Machine-learning estimates, not calculations

diamond cubic silicon [Fd-3m], Pd_{Si}–Ge_{Si}; ML-predicted HSE06 (remark: shallow levels aren't counted); trap level Et − Ev (+2/+1): 0.02 eV
4H-silicon carbide, cobalt interstitial neighboring vanadium incorporated on the silicon sublattice; ML-predicted HSE06 (remark: shallow levels aren't counted); trap level Et − Ev (+1/0): 1.44 eV
α-Al2O3 [R-3c], Mn on Al's site next to Y on Al's site; surrogate HSE06 (remark: shallow levels aren't counted); trap level Et − Ev (−1/−2): 7.39 eV
anatase titanium dioxide, O_{i}–Ni_{i}; surrogate HSE06 (remark: shallow levels aren't counted); trap level Et − Ev (−1/−2): 3.29 eV
zinc-blende indium phosphide [F-43m], As_{In}–Ag_{In}; ML-HSE06 (remark: shallow levels aren't counted); trap level Et − Ev (+1/0): 0.12 eV
wurtzite beryllium oxide, F_{i}–Re_{Be}; ML-estimated HSE06 (remark: shallow levels aren't counted); trap level Et − Ev (0/−1): 6.97 eV
rutile tin dioxide, V_{Sn}–Mg_{Sn}; ML-predicted HSE06 (remark: shallow levels aren't counted); trap level Et − Ev (0/−1): 1.48 eV
B4 zinc oxide, Co_{i}–Mg_{Zn}; ML-predicted HSE06 (remark: shallow levels aren't counted); trap level Et − Ev (+2/+1): 1.26 eV
polar orthorhombic hafnium oxide [Pca21], W_{Hf}–La_{Hf}; ML-estimated HSE06 (remark: shallow levels aren't counted); trap level Et − Ev (−5/−7): 5.92 eV
cubic yttrium oxide, P_{Y}–F_{O}; surrogate HSE06 (remark: shallow levels aren't counted); trap level Et − Ev (−1/−3): 4.87 eV
cuprite (cuprous oxide), N_{i}–Li_{Cu}; ML-predicted HSE06 (remark: shallow levels aren't counted); trap level Et − Ev (+1/0): 0.54 eV
disilicon dinitride oxide [Cmc21], Re_{Si}–Ba_{Si}; ML-HSE06 (remark: shallow levels aren't counted); trap level Et − Ev (+1/0): 1.76 eV